Crystal  Functional  Remark  Result
(MgO)0.71(Al2O3)0.29 glass  ML-DFT-r2SCAN  a learned potential made the glass  estimated E_gap (incl. tail states) 3.61 eV
Se52S48 glass (at.%)  ML-r2SCAN+D3  a learned potential made the glass  estimated bandgap without tail states 1.98 eV
amorphous Si70Ta24Mg6 oxide  ML-DFT-HSE06  a learned potential made the glass  estimated E_gap (incl. tail states) 5.03 eV
Sr0.53Si0.36Mg0.11O0.939N0.281 glass  ML-DFT-r2SCAN  a learned potential made the glass  estimated E_gap (incl. tail states) 2.66 eV
Ga8Sb8S84 glass (at.%)  ML-DFT-HSE06  a learned potential made the glass  estimated bandgap without tail states 2.23 eV
Ga20Si32Se48 glass (at.%)  ML-r2SCAN+D3  a learned potential made the glass  estimated bandgap without tail states 1.82 eV
As36Se64 glass (at.%)  ML-DFT-HSE06  a learned potential made the glass  estimated bandgap without tail states 2.19 eV
amorphous Sr51Sb26Y23 oxynitride with 20% N  ML-DFT-HSE06  a learned potential made the glass  estimated E_gap (incl. tail states) 3.16 eV
amorphous Si14S14Ge14Se58  ML-r2SCAN+D3  a learned potential made the glass  estimated bandgap without tail states 2.02 eV
Sb21Se19S60 glass (at.%)  ML-r2SCAN+D3  a learned potential made the glass  estimated bandgap without tail states 1.34 eV
(TiO2)0.69(SiO2)0.31 glass  ML-DFT-r2SCAN  a learned potential made the glass  estimated E_gap (incl. tail states) 2.95 eV
amorphous Y37As32Sc31 oxide  ML-DFT-r2SCAN  a learned potential made the glass  estimated E_gap (incl. tail states) 3.90 eV
Al0.96Y0.04O0.797N0.468 glass  ML-DFT-HSE06  a learned potential made the glass  estimated E_gap (incl. tail states) 3.84 eV
Al0.42Sr0.3Ge0.28O0.993N0.331 glass  ML-DFT-r2SCAN  a learned potential made the glass  estimated E_gap (incl. tail states) 2.89 eV
Si0.57Y0.43O1.066N0.479 glass  ML-DFT-HSE06  a learned potential made the glass  estimated E_gap (incl. tail states) 4.46 eV
(MgO)0.54(SiO2)0.46 glass  ML-DFT-HSE06  a learned potential made the glass  estimated E_gap (incl. tail states) 5.34 eV